In place of calculations or measurements, all entries below give a machine-learned model's estimate of what the named method would yield. Some random noise has been added.

At the ML-predicted HSE06 level, the neutral-state binding energy for rock-salt MgO containing interstitial Fe and the Cl_O substitutional defect as nearest neighbours is about 0.9 eV.
Turning to Zr at a site normally held by Ge in the first coordination shell of an interstitial N atom in SiGe, ordered as zinc blende (the real alloy is random), the ML-predicted HSE06 pair binding energy (neutral charge states, negative if unbound) amounts to 2.7 eV.
With exchange and correlation described by ML-predicted r2SCAN+rVV10, the relaxed interfacial work of separation for Pd(111) deposited over 9.1 B atoms per square nanometre on Si3N4(10-10) (β-silicon nitride structure) (remark: this method failed its lab check) is about 2.9 J/m².
Note on the Ga_Ge substitutional defect immediately neighbouring the Pd_Ge substitutional defect in SiGe: complex binding energy (sum of the two neutral formation energies minus that of the neutral pair) with ML-predicted HSE06 is 0.45 eV.
For the defect binding energy (pair and separate parts all uncharged, positive means bound) of Sc2O3 (Ia-3) with substitutional N on the O site sitting right next to Fe on the Sc sublattice, ML-predicted HSE06 yields 1.5 eV.
